Machine-learning estimates, not calculations

According to surrogate r2SCAN+rVV10, P63/mmc MnSb(10-10) on Fm-3m TiC(100) has a work of separation of 1.5 J/m².
At the surrogate r2SCAN+rVV10 level, a film of NbB(010) (Cmcm) on Gd2BiO2(103) (I4/mmm) shows a work of separation of 2.6 J/m².
At the surrogate r2SCAN+rVV10 level, a film of Ir(111) (Fm-3m) on Pd7Se4(010) (P2_12_12) shows a work of separation of 2.8 J/m².
According to surrogate r2SCAN+rVV10, a film of Co2MnGe(100) (Fm-3m) on Co(0001) (P6_3/mmc) has a work of separation of 4.7 J/m².